# Surrogate-model predictions for materials that may not exist

## La<sub>11</sub>Si<sub>10</sub> (#148), (10-14) surface
ML-r2SCAN meta-GGA results
surface energy σ: 0.98 J m⁻²

## Fm-3m YH2(111) on F-43m InP(100)
ML-r2SCAN+rVV10 with HSE06 band edges results
remark: this method failed a lab check
E<sub>c</sub> − E<sub>F</sub> at the interface: 0.28 eV

## non-crystalline (Al<sub>2</sub>O<sub>3</sub>)<sub>0.305</sub>(SiO<sub>2</sub>)<sub>0.473</sub>(Ta<sub>2</sub>O<sub>5</sub>)<sub>0.221</sub>
an ML model of a learned potential results
ρ: 4.01 g/cm3

## MgRh5In4 (P4/mmm), (110) surface
an ML model of the study of adsorption in HSE06 (starting from r2SCAN's structures) results
hydrogen adsorption energy calculated with the HSE06 hybrid functional: -0.79 eV